Na2UPu2S6 (space group C2/m) / ML-r2SCAN+rVV10 / E_form -1.87 eV/atom
Ca5Ge3O11 (space group P-1), Cu on Ca's site / ML-r2SCAN with HSE06 band edges (remark: further charges may be stable) / trap level E_t − E_v (1-/0) 3.33 eV
amorphous Sb81Zn19 oxide / ML-r2SCAN+rVV10 (remark: a learned potential made the glass) / volumetric mass density 5.84 g cm⁻³
Li5AgCo2Hf2V6O24 (space group C2/c) / ML-r2SCAN+U / shear modulus of elasticity 39.0 GPa
bilayer SrHCl / ML-r2SCAN+rVV10 (remark: this method failed a lab check) / separation energy per unit area 0.374 J m⁻²
CaMgAg2Sb2 (space group R3m) / ML-HSE06 / estimated band gap E_g 0.12 eV
film of fluorite CaF2 (111) on cubic GeTe (111) / ML-r2SCAN+rVV10 (remark: this method failed a lab check) / work of separation per unit area 0.21 J m⁻²
amorphous Si0.43Se0.57 / ML-HSE06 (remark: a learned potential made the glass) / estimated band gap E_g excluding band-tail states 2.69 eV
LaBiSe4 (space group P4/nmm), (201) slab / an ML model of the study of adsorption in HSE06+D4 (starting from r2SCAN's structures) / adsorption energy ΔE_Cl calculated with HSE06+D4 -0.55 eV
V2Ru4ZnAl (space group P4/mmm), (101) slab / ML-r2SCAN / workfunction 4.35 eV
NiPd/HfO2, with 2 O/nm² at the interface / ML-r2SCAN (remark: a learned potential made the glass; this method failed a lab check) / effective work function of the metal on the dielectric 5.07 eV
LiBi3O4F2 (space group P-1) / ML-r2SCAN and HSE06 / electronic contribution to the dielectric constant 4.20
In0.5Al0.5As0.5625Sb0.4375/Al0.0625Ga0.9375As0.375Sb0.625 on GaAs(001) / ML-HSE06 + SOC (remark: this method failed a lab check) / valence-band offset (In0.5Al0.5As0.5625Sb0.4375 minus Al0.0625Ga0.9375As0.375Sb0.625) -0.24 eV
monolayer ZrS3 on TaC(100) / ML-r2SCAN+rVV10 / energy per unit area to separate the interface into unrelaxed slabs 0.85 J m⁻²
CoLiNb4O12 (space group C2) / ML-r2SCAN+U / K_0 144 GPa
PtCrO4 (space group Cmcm) / ML-r2SCAN / hole effective mass m_p* 1.53 m_e
Ba3SrCo4F16 (space group I4/mcm), (101) slab, from the bulk band edges / ML-r2SCAN / ionization potential 5.62 eV
Na2SrV4O12 (space group P4/nbm), (001) slab, from the bulk band edges / ML-HSE06 / ionization potential 7.16 eV
YLuScCuS5 (space group Cmcm) / ML-r2SCAN and r2SCAN+rVV10 / electronic contribution to the dielectric constant 7.33
hexagonal NbN (10-10)/antiperovskite Na3OCl (110) contact / ML-r2SCAN+rVV10 with HSE06 band edges (remark: this method failed a lab check) / barrier height Φ_Bn 2.75 eV
Ta3Nb5BiB4W3 (space group Pmmm), (012) slab / ML-RPBE / CO adsorption energy (RPBE) -2.20 eV
Y2TiSiC (space group Cmm2), migration of the Y interstitial, path: the easiest / ML-r2SCAN on a learned potential's paths / migration energy ΔE_m 0.62 eV
solid solution of boron in nickel at a temperature of 800 K / ML-r2SCAN / ΔG_seg (bulk → GB) -1.59 eV
Cd3TeS2 (space group Fdd2), N substituting for Te (N_Te) / ML-r2SCAN+rVV10 with HSE06 band edges (remark: further charges may be stable) / trap level E_t − E_v (1-/0) 0.14 eV